Al2Be2NbO12Sr2Ta in Pmmm by ML-HSE06 → predicted bandgap energy 4.16 eV
stack with a mixed oxide of strontium (50%) and technetium (50%) between amorphous SiO2 and amorphous HfO2 by ML-r2SCAN (remark: a learned potential made the glass; this method failed a lab check; the HfO2 is largely crystalline) → ΔV_th -0.732 V
Cl2Li7MoO2S5 in P2_1/c by ML-r²SCAN+rVV10 → effective mass of electrons 7.9 m₀
amorphous Hf53Fe34Mg13 oxynitride with 15% N by ML-r²SCAN+rVV10 (remark: a learned potential made the glass) → ρ 7.82 g/cm^3